# Learned estimates of DFT results for real and hypothetical materials

monolayer WSSe (S side down) on Au(110) was studied in ML-r2SCAN+rVV10, where its ideal work of separation (unrelaxed) equals 0.76 J/m^2.
Within ML-r²SCAN, hexagonal La<sub>3</sub>Au<sub>2</sub>Sb<sub>3</sub> (P6<sub>3</sub>/mmc, hexagonal) is found to have a resistivity ρ at 300 K of 97 μΩ·cm.
F incorporated on the O sublattice in triclinic tungsten trioxide (P-1, triclinic) (at the allowed chemical potentials that minimize its formation energy) was studied in ML-r2SCAN with HSE06 band edges (remark: further charges may be stable), where its midgap formation energy equals -1.41 eV.
F-43m SiC(100) on F-43m GaAs(110) was studied in ML-r2SCAN+rVV10 with HSE06 band edges, where its valence band offset E<sub>v</sub>(SiC) − E<sub>v</sub>(GaAs) equals -1.14 eV.
the scheelite-structured CaWO<sub>4</sub> (112)–Ag (001) interface was studied in ML-r2SCAN+rVV10 (remark: this method failed a lab check), where its ideal work of separation (W<sub>sep</sub>) equals 0.55 J/m^2.
Within ML-r2SCAN+U, rhombohedral NiGeO<sub>3</sub> (R-3, rhombohedral) (T = 300 K) is found to have a phonon thermal conductivity of the isotopically pure crystal of 19.4 W/m-K.
amorphous Ge27Si12P61 was studied in ML-r²SCAN (remark: a learned potential made the glass), where its static relative permittivity equals 13.8.
GeSbSe (P21) was studied in ML-r²SCAN, where its bulk elastic modulus equals 16.8 GPa.
Within ML-r²SCAN, tetragonal Fe<sub>4</sub>BSb<sub>2</sub>(114) surface (I4/mcm, tetragonal) is found to have a surface energy σ of 0.65 J/m^2.
orthorhombic Y<sub>2</sub>MgS<sub>4</sub>(110) surface (Cmc2<sub>1</sub>, orthorhombic) was studied in ML-r2SCAN+rVV10, where its surface energy σ equals 0.85 J/m^2.
Within ML-r2SCAN with hybrid band edges, Si covered by a-Nd<sub>0.8</sub>Si<sub>0.2</sub>O<sub>1.6</sub> (remark: a learned potential made the glass; this method failed a lab check; 4f levels left out) is found to have a conduction band offset E<sub>c</sub>(Nd<sub>0.8</sub>Si<sub>0.2</sub>O<sub>1.6</sub>) − E<sub>c</sub>(Si) of 2.06 eV.
Within ML-r²SCAN, rhombohedral TaTiFe<sub>3</sub>Ga(0001) surface (R3m, rhombohedral) is found to have a surface energy σ of 2.47 J/m^2.